Surrogate-model predictions for possibly hypothetical materials (not simulated directly):

1. In0.6875Al0.125Ga0.1875P/Al0.25Ga0.75As0.8125P0.1875 heterojunction, coherently strained to (001)-oriented GaAs: ML-HSE06 with spin–orbit coupling (remark: this method failed a lab check) valence band lineup (In0.6875Al0.125Ga0.1875P measured from Al0.25Ga0.75As0.8125P0.1875) -0.3 eV
2. Mg0.625Zn0.375Se/GaP heterojunction, coherently strained to (001)-oriented GaSb: ML-HSE06 with spin–orbit coupling (remark: this method failed a lab check) valence band lineup (Zn0.375Mg0.625Se measured from GaP) -1.3 eV
3. Ga0.75In0.25As/In0.75Al0.1875Ga0.0625As heterojunction, coherently strained to (001)-oriented InP: ML-HSE06 with spin–orbit coupling (remark: this method failed a lab check) valence band lineup (In0.25Ga0.75As measured from In0.75Al0.1875Ga0.0625As) 0.1 eV
4. ZnS/Zn0.5625Mg0.4375S0.625Se0.375 heterojunction, coherently strained to (110)-oriented AlP: ML-HSE06 with spin–orbit coupling (remark: this method failed a lab check) valence band lineup (ZnS measured from Zn0.5625Mg0.4375S0.625Se0.375) 0.0 eV
5. Ge0.96875Si0.03125/Ge0.40625Si0.59375 heterojunction, coherently strained to (110)-oriented Al0.9375Ga0.0625As: ML-HSE06 with spin–orbit coupling (remark: this method failed a lab check) valence band lineup (Si0.03125Ge0.96875 measured from Si0.59375Ge0.40625) 0.4 eV
6. Ge/Si0.59375Ge0.40625 on Ge(110): ML-HSE06 with spin–orbit coupling (remark: this method failed a lab check) valence band lineup (Ge measured from Si0.59375Ge0.40625) 0.4 eV
7. Ga0.5Al0.5Sb/In0.1875Al0.3125Ga0.5As0.125Sb0.875 heterojunction, coherently strained to (001)-oriented In0.75Al0.25As: ML-HSE06 with spin–orbit coupling (remark: this method failed a lab check) valence band lineup (Al0.5Ga0.5Sb measured from In0.1875Al0.3125Ga0.5As0.125Sb0.875) -0.1 eV
8. Ga0.75In0.25N/Ga0.8125In0.1875N heterojunction, coherently strained to (0001)-oriented AlN: ML-HSE06 with spin–orbit coupling (remark: this method failed a lab check) valence band lineup (In0.25Ga0.75N measured from In0.1875Ga0.8125N) 0.1 eV
9. Al0.125Ga0.875As0.5Sb0.5/In0.4375Al0.375Ga0.1875As heterojunction, coherently strained to (001)-oriented GaAs0.5Sb0.5: ML-HSE06 with spin–orbit coupling (remark: this method failed a lab check) valence band lineup (Al0.125Ga0.875As0.5Sb0.5 measured from In0.4375Al0.375Ga0.1875As) 0.5 eV
10. InAs/CdSe on CdS(110): ML-HSE06 with spin–orbit coupling (remark: this method failed a lab check) valence band lineup (InAs measured from CdSe) 0.9 eV
11. Ga0.9375Al0.0625Sb/Al0.5In0.5As heterojunction, coherently strained to (001)-oriented InP: ML-HSE06 with spin–orbit coupling (remark: this method failed a lab check) valence band lineup (Al0.0625Ga0.9375Sb measured from In0.5Al0.5As) 1.1 eV
12. In0.25Ga0.75As/AlAs0.5625P0.4375 on In0.6875Ga0.3125P(001): ML-HSE06 with spin–orbit coupling (remark: this method failed a lab check) valence band lineup (In0.25Ga0.75As measured from AlAs0.5625P0.4375) 0.7 eV
13. In0.0625Al0.8125Ga0.125As0.9375Sb0.0625/Mg0.3125Zn0.6875Se heterojunction, coherently strained to (001)-oriented Si0.75Ge0.25: ML-HSE06 with spin–orbit coupling (remark: this method failed a lab check) valence band lineup (In0.0625Al0.8125Ga0.125As0.9375Sb0.0625 measured from Zn0.6875Mg0.3125Se) 1.0 eV
14. In0.125Ga0.875As0.25Sb0.75/Ga0.3125In0.6875P heterojunction, coherently strained to (001)-oriented InAs: ML-HSE06 with spin–orbit coupling (remark: this method failed a lab check) valence band lineup (In0.125Ga0.875As0.25Sb0.75 measured from In0.6875Ga0.3125P) 0.6 eV
15. In0.125Al0.6875Ga0.1875As0.5625P0.4375/Ga0.5In0.5P heterojunction, coherently strained to (001)-oriented GaAs: ML-HSE06 with spin–orbit coupling (remark: this method failed a lab check) valence band lineup (In0.125Al0.6875Ga0.1875As0.5625P0.4375 measured from In0.5Ga0.5P) -0.1 eV
16. Al0.5625In0.4375As/In0.1875Al0.1875Ga0.625As heterojunction, coherently strained to (001)-oriented AlAs: ML-HSE06 with spin–orbit coupling (remark: this method failed a lab check) valence band lineup (In0.4375Al0.5625As measured from In0.1875Al0.1875Ga0.625As) -0.1 eV
17. InAs0.9375Sb0.0625/InSb on In0.25Al0.75Sb(001): ML-HSE06 with spin–orbit coupling (remark: this method failed a lab check) valence band lineup (InAs0.9375Sb0.0625 measured from InSb) -0.6 eV
18. AlN/Zn0.8125Mg0.1875O heterojunction, coherently strained to (10−10)-oriented GaN: ML-HSE06 with spin–orbit coupling (remark: this method failed a lab check) valence band lineup (AlN measured from Mg0.1875Zn0.8125O) -0.5 eV
19. Al0.125In0.875P/Al0.6875Ga0.3125As0.125Sb0.875 heterojunction, coherently strained to (001)-oriented InP: ML-HSE06 with spin–orbit coupling (remark: this method failed a lab check) valence band lineup (In0.875Al0.125P measured from Al0.6875Ga0.3125As0.125Sb0.875) -1.0 eV
20. Ge/Ge0.0625Si0.9375 heterojunction, coherently strained to (110)-oriented Ge: ML-HSE06 with spin–orbit coupling (remark: this method failed a lab check) valence band lineup (Ge measured from Si0.9375Ge0.0625) 0.5 eV
21. CdSe/Ga0.375In0.625As heterojunction, coherently strained to (001)-oriented ZnTe: ML-HSE06 with spin–orbit coupling (remark: this method failed a lab check) valence band lineup (CdSe measured from In0.625Ga0.375As) -0.9 eV
22. In0.5Al0.5As0.875P0.125/In0.6875Al0.3125As on InP(110): ML-HSE06 with spin–orbit coupling (remark: this method failed a lab check) valence band lineup (In0.5Al0.5As0.875P0.125 measured from In0.6875Al0.3125As) -0.2 eV
23. Ge/Al0.4375In0.5625P heterojunction, coherently strained to (001)-oriented Si0.4375Ge0.5625: ML-HSE06 with spin–orbit coupling (remark: this method failed a lab check) valence band lineup (Ge measured from In0.5625Al0.4375P) 1.2 eV
24. Al0.875In0.125N/Ga0.5Al0.5N heterojunction, coherently strained to (10−10)-oriented GaN: ML-HSE06 with spin–orbit coupling (remark: this method failed a lab check) valence band lineup (In0.125Al0.875N measured from Al0.5Ga0.5N) -0.2 eV
25. In0.125Al0.3125Ga0.5625N/Ga0.875In0.125N heterojunction, coherently strained to (0001)-oriented GaN: ML-HSE06 with spin–orbit coupling (remark: this method failed a lab check) valence band lineup (In0.125Al0.3125Ga0.5625N measured from In0.125Ga0.875N) -0.2 eV
26. Ga0.9375In0.0625N/In0.25Al0.625Ga0.125N heterojunction, coherently strained to (0001)-oriented GaN: ML-HSE06 with spin–orbit coupling (remark: this method failed a lab check) valence band lineup (In0.0625Ga0.9375N measured from In0.25Al0.625Ga0.125N) 0.2 eV
27. GaAs0.5P0.4375Sb0.0625/In0.4375Al0.5625As0.375P0.625 on GaAs(001): ML-HSE06 with spin–orbit coupling (remark: this method failed a lab check) valence band lineup (GaAs0.5P0.4375Sb0.0625 measured from In0.4375Al0.5625As0.375P0.625) 0.5 eV
28. Si0.5625Ge0.3125Sn0.125/Si heterojunction, coherently strained to (110)-oriented Si: ML-HSE06 with spin–orbit coupling (remark: this method failed a lab check) valence band lineup (Si0.5625Ge0.3125Sn0.125 measured from Si) 0.8 eV
29. Ge0.90625Si0.09375/Zn0.375Cd0.25Mg0.375Se heterojunction, coherently strained to (001)-oriented In0.962Ga0.038P: ML-HSE06 with spin–orbit coupling (remark: this method failed a lab check) valence band lineup (Si0.09375Ge0.90625 measured from Zn0.375Cd0.25Mg0.375Se) 1.8 eV
30. In0.5625Al0.4375As/In0.6875Ga0.3125As0.1875P0.8125 on InP(001): ML-HSE06 with spin–orbit coupling (remark: this method failed a lab check) valence band lineup (In0.5625Al0.4375As measured from In0.6875Ga0.3125As0.1875P0.8125) 0.0 eV
31. In0.5Ga0.5P0.75Sb0.25/Al0.6875In0.3125As heterojunction, coherently strained to (110)-oriented AlP0.875Sb0.125: ML-HSE06 with spin–orbit coupling (remark: this method failed a lab check) valence band lineup (In0.5Ga0.5P0.75Sb0.25 measured from In0.3125Al0.6875As) 0.5 eV
32. Ga0.4375Al0.5625N/Al0.75In0.25N heterojunction, coherently strained to (0001)-oriented Mg0.1875Zn0.8125O: ML-HSE06 with spin–orbit coupling (remark: this method failed a lab check) valence band lineup (Al0.5625Ga0.4375N measured from In0.25Al0.75N) 0.0 eV